* Zr4RuS3 (I4/mmm): ML-r2SCAN meta-GGA hyperbolic bandwidth 0.000 eV
* monoclinic PtSb2Sr2 (C2/m, #12): ML-r2SCAN+rVV10 reflectivity at 550 nm 40.1 %
* tetragonal Al31Ba11Cu9Ir (P-4m2, #115): ML-r2SCAN meta-GGA real part of the dielectric function at 633 nm -0.5
* Ba2BiTlO5 (Cmc21): ML-r2SCAN + spin-orbit coupling spin splitting of the conduction band 5.3 meV